Task: estimate the ML-r²SCAN+rVV10 result for the (110) surface of BaCeCuSe2S (Cmcm).
Answer: E$_{surf}$ 0.79 J/m^2